These calculated values have been blurred a little, so none is exact

| crystal | space group | system | theory | remark | result |
|---|---|---|---|---|---|
| HfZrO4 | Pc | Mg_Hf-Ti_Hf pair, an ordered alloy | approximate HSE06 | the host may rearrange around Mg_Hf–Ti_Hf(+1); the host may rearrange around Mg_Hf(+1); a lower state of Mg_Hf(+1) may be missing | binding energy (positive if they attract) (Mg_Hf(+1) + Ti_Hf(0) → Mg_Hf–Ti_Hf(+1)) 0 eV |
| alpha-quartz SiO2 | P3221 | H_i-O_i pair | approximate HSE06 | - | binding energy (attraction positive) for H_i(+1) + O_i(-1) → H_i–O_i(0) 1.66 eV |
| 4H-SiC | - | N occupying one C site paired with the Cl_C substitutional defect at nearest-neighbour distance | approximate HSE06 | - | pair binding energy at total charge -1 0.89 eV |
| ferroelectric orthorhombic HfO2 | - | Y on Hf's site next to Y on Hf's site | approximate HSE06 | the host may rearrange around Y_Hf–Y_Hf(+1); the host may rearrange around Y_Hf(+1) | stabilization energy of the pair in Y_Hf(0) + Y_Hf(+1) → Y_Hf–Y_Hf(+1) 0.58 eV |
| bixbyite In2O3 | - | N replacing an O atom paired with a Zn_In substitution | approximate HSE06 | - | binding energy with pair and constituents neutral 1.33 eV |
| c-Si | - | Sn on Si's site next to interstitial Cl | approximate HSE06 | Sn_Si–Cl_i(+1) is lower with its parts further apart | binding energy (positive if they attract) (Sn_Si(0) + Cl_i(+1) → Sn_Si–Cl_i(+1)) -0.37 eV |
| corundum (Al2O3) | - | Zn occupying one Al site paired with a single Ca atom replacing Al at nearest-neighbour distance | approximate HSE06 | - | binding energy at E_F = mid-gap -0.33 eV |
| beta-Ga2O3 | C2/m | single Li atom replacing Ga directly beside Be on the Ga sublattice | approximate HSE06 | - | binding energy (positive if they attract) (Fermi level at the conduction band's bottom) -0.94 eV |